Estimates, from a fitted model

Each compound, then its ML-estimated coefficient of thermal conductivity [W/(cm K)]
YVO 0.059
LaP0.0376N0.9024 (Fm-3m) 0.0359
RbAsS2 0.0119
SnHf0.6Ti0.4Se3 0.0077
GeSb4Se7 0.0073
Fe0.7Ga0.3O2 0.081
Fe0.25Co0.75Sb2 0.0377
Mn2VCsO5 0.0176
K0.06Na0.94Bi2 0.186
K3Bi2Br6F3 0.00378
Ge3S2O9 0.0345
Lu4SnSe7 (Pc) 0.0093
ZrFeSb 0.092
AgK3Te2 0.0109
Ga0.9B0.1N 0.182
CdZn2Sb2 0.0211